{"compound": "GaAsP (P content 18.75%)/In₀.₆₂₅Al₀.₂₅Ga₀.₁₂₅As₀.₈₁₂₅P₀.₁₈₇₅ heterojunction, strained to In₀.₂₅Al₀.₇₅As (001)", "method": "ML-HSE06+SOC", "remark": "this method failed a lab check", "valence-band edge of the first layer above that of the second layer [eV]": 0.15}
{"compound": "Al-Nb-Si-O glass (cation ratio Al:Nb:Si = 45:43:12)", "method": "ML-r²SCAN with HSE06's shift", "remark": "a learned potential made the glass; this method failed a lab check", "predicted Tauc gap [eV]": 4.42}